Surrogate-model predictions

Fm3̄m AcH₂(111)/P4/mmm FePt(001) was studied in ML-r²SCAN+rVV10, where its ideal work of separation equals 2.2 J m-2.
Within ML-r²SCAN+rVV10, Cmcm BaPd(010)/I4₁/a SrWO₄(112) (remark: this method failed a lab check: work of separation) is found to have an ideal work of separation of 0.6 J m-2.
Within ML-r²SCAN+rVV10, Im3̄m W(110)/F4̄3m InP(100) (remark: this method failed a lab check: work of separation) is found to have an ideal work of separation of 3.4 J m-2.
Within ML-r²SCAN+rVV10, P6₃/mmc Ti₃Al(0001)/Fd3̄m ZnGa₂O₄(111) (remark: this method failed a lab check: work of separation) is found to have an ideal work of separation of 3.5 J m-2.
Within ML-r²SCAN+rVV10, Fm3̄m Ag(111)/Ibam SiSe₂(100) (remark: this method failed a lab check: work of separation) is found to have an ideal work of separation of 0.3 J m-2.
P6₃/mmc ScTe(101̄0)/P6̄2m CaAgAs(101̄0) was studied in ML-r²SCAN+rVV10 (remark: this method failed a lab check: work of separation), where its ideal work of separation equals 1.2 J m-2.
Fm3̄m Co₂MnGa(110)/P3̄m1 TiTe₂(0001) was studied in ML-r²SCAN+rVV10, where its ideal work of separation equals 1.2 J m-2.
Within ML-r²SCAN+rVV10, P63/mmc Er(0001) on P-31m Ta2N(10-10) is found to have an ideal work of separation of 3.5 J m-2.
Within ML-r²SCAN+rVV10, P6/mmm AlB₂(0001)/Cmcm YSi(010) is found to have an ideal work of separation of 2.6 J m-2.
Within ML-r²SCAN+rVV10, Pm3̄m FeNi₃(110)/Cmcm Zr₃AlN(021) is found to have an ideal work of separation of 4.4 J m-2.
Within ML-r²SCAN+rVV10, P4₂/mnm Ti₂N(110)/P6₃/mcm Hf₅Ge₃(101̄0) is found to have an ideal work of separation of 3.6 J m-2.
Fd3̄m ZrMo₂(110)/Fm3̄m GeTe(110) was studied in ML-r²SCAN+rVV10 (remark: this method failed a lab check: work of separation), where its ideal work of separation equals 3.2 J m-2.
Within ML-r²SCAN+rVV10, Pm3̄m NiAl(111)/P6/mmm ThIr₅(0001) is found to have an ideal work of separation of 5 J m-2.
Within ML-r²SCAN+rVV10, Fm3̄m InTe(110)/P4/mmm CoPt(101) is found to have an ideal work of separation of 1.8 J m-2.
Within ML-r²SCAN+rVV10, Fm-3m Pb(111) on Pnma PtSi(011) is found to have an ideal work of separation of 1.5 J m-2.
Cmcm HfSi₂(010)/Pm3̄n Nb₃Ge(100) was studied in ML-r²SCAN+rVV10, where its ideal work of separation equals 4.3 J m-2.